These notes report only estimates from a machine-learned model of what the named methods would give, not calculations or measurements. Some random noise has been added.

Within ML-estimated HSE06, the binding energy E_b for neutral pair from neutral constituents (isolated defects minus complex) for the S–Ag complex (S_i–Ag_Ge) in zinc-blende Si0.5Ge0.5 (atomically ordered alloy) comes to 1.3 eV.
If you need the stepwise interstitial binding energy for an interstitial N atom held at the BV cluster in diamond-cubic Ge (Fd-3m) (remark: all defects neutral), ML-estimated HSE06 gives 3.3 eV.
The ML-estimated HSE06 functional places the complex binding energy for neutral defects (positive if bound) for the ruthenium–gold complex (Ru(i)–Au(i)) in silicon (Si) at 0.87 eV.
Going by ML-estimated HSE06, the binding energy (positive if they attract) (between neutral defects) for the zirconium-niobium pair (Zr<sub>Ge</sub>–Nb<sub>i</sub>) in diamond-cubic germanium (Fd-3m, #227) should be about 1.4 eV.
What does ML-estimated HSE06 give for the binding energy of the complex for neutral defects (energy cost of separating the pair) of an aluminum–aluminum defect pair (AlGe–AlGe) in α-germanium? 0.1 eV.
According to ML-estimated HSE06, the binding energy of the added interstitial for an extra Cr atom between lattice sites trapped by a vacant site bordered by three B in substitutional positions in diamond-cubic Ge (Fd-3m) (remark: all defects neutral) equals 3.9 eV.
With the ML-estimated HSE06 functional, the total binding energy (fully separated minus clustered, neutral charge states throughout) for a single Sn2SbV defect in Ge works out to 2.8 eV.
When Ca on Ge's site next to vanadium on Ge's site in diamond-cubic Ge (Fd-3m) is treated with ML-estimated HSE06, the Eb (positive means attraction) for neutral pair from neutral constituents is 2.5 eV.
ML-estimated HSE06 predicts the total association energy (energy released when the vacancy and all dopants come together, all species neutral) for the SGa2V complex in diamond cubic Si (Fd-3m) to be 5.4 eV.
Evaluating the binding energy (positive if they attract) (between neutral defects) for the Br-Hf pair (Br_{Ge}–Hf_{i}) in diamond-cubic germanium with ML-estimated HSE06 gives 2.4 eV.
ML-estimated HSE06 puts the binding energy (neutral pair from neutral constituents, energy released on pairing) for a defect pair of lithium at the germanium position and platinum at the silicon position in zinc-blende Si0.5Ge0.5 (an ordered alloy) at 2.4 eV.
ML-estimated HSE06 | a pair made of substitutional Bi on the Si site and the vanadium interstitial in zinc-blende SiGe (long-range-ordered alloy) | pair binding energy for neutral pair from neutral constituents (energy cost of separating the pair) | 0.4 eV
If ML-estimated HSE06 is used for the Cr interstitial held at a vacancy decorated with one Be on adjacent substitutional sites in Si, the resulting capture energy (drop in energy on adding one neutral interstitial to the neutral cluster) is 3.16 eV.
System: a complex of one vacancy and four Se on adjoining lattice sites in Si-I with interstitial Ni attached (remark: all defects neutral); functional: ML-estimated HSE06; interstitial-to-cluster binding energy: 0.5 eV.
